Surrogate-model predictions

Q: What does ML-predicted r²SCAN+rVV10 give for the orthorhombic Sb2S3(100)/cubic ScPdSb(110) interface?
A: The W_sep is 1 J m⁻².

Task: estimate the ML-predicted r²SCAN+rVV10 result for the tetragonal Zn3P2(100)/cubic K2Se(110) interface.
Answer: W_sep 0.8 J m⁻²

Q: What does ML-predicted r²SCAN+rVV10 give for R-3m Ti5Al2C3(0001) on Fm-3m ZrB12(110)?
A: The W_sep is 5.5 J m⁻².

Q: What does ML-predicted r²SCAN+rVV10 give for the cubic Co2FeAl(110)/cubic LaB6(111) interface?
A: The W_sep is 2.6 J m⁻².

Q: What does ML-predicted r²SCAN+rVV10 give for Pa-3 PdSb2(110) on P63/mmc VP(10-10)?
A: The W_sep is 1.9 J m⁻².

Task: estimate the ML-predicted r²SCAN+rVV10 result for R-3m RbSmO2(10-14) on Pnma SrH2(100).
Answer: W_sep 0.8 J m⁻²

Q: What does ML-predicted r²SCAN+rVV10 give for Pm-3m LiTl(111) on Immm RbO(013) (remark: this method failed a lab check: work of separation)?
A: The W_sep is 0.4 J m⁻².

Task: estimate the ML-predicted r²SCAN+rVV10 result for P-31c Ti3O(0001) on Im-3m Cs(111).
Answer: W_sep 0.8 J m⁻²

Q: What does ML-predicted r²SCAN+rVV10 give for P-3m1 BaMg2As2(0001) on F-43m AlP(100)?
A: The W_sep is 1.4 J m⁻².

Task: estimate the ML-predicted r²SCAN+rVV10 result for the KMgF3(110) (cubic perovskite structure)/Cu(111) interface (remark: this method failed a lab check: a work of adhesion's change between two substrates).
Answer: W_sep 0.5 J m⁻²

Task: estimate the ML-predicted r²SCAN+rVV10 result for the orthorhombic CaTiO3(001)/cubic MgSc2S4(110) interface.
Answer: W_sep 0.9 J m⁻²

Q: What does ML-predicted r²SCAN+rVV10 give for the monoclinic MoO2(010)/cubic SrCl2(111) interface (remark: this method failed a lab check: work of separation)?
A: The W_sep is 0.6 J m⁻².

Task: estimate the ML-predicted r²SCAN+rVV10 result for Pm-3m SrZrO3(110) on F-43m ZnSe(110).
Answer: W_sep 1.1 J m⁻²

Q: What does ML-predicted r²SCAN+rVV10 give for the orthorhombic NiB(010)/tetragonal Ti2N(111) interface?
A: The W_sep is 3.8 J m⁻².

Task: estimate the ML-predicted r²SCAN+rVV10 result for the hexagonal Dy(0001)/hexagonal Ho(10-11) interface.
Answer: W_sep 2.1 J m⁻²

Task: estimate the ML-predicted r²SCAN+rVV10 result for I-4 Ni3P(110) on Fm-3m Xe(111) (remark: this method failed a lab check: work of separation).
Answer: W_sep 0.3 J m⁻²